1. amorphous W50Al25Ni14B11 (at.%): ML-r²SCAN (remark: a learned potential made the glass) density 12.85 g cm⁻³
2. amorphous Mg51Co21Ti9P19 (at.%): ML-r²SCAN (remark: a learned potential made the glass) density 3.31 g cm⁻³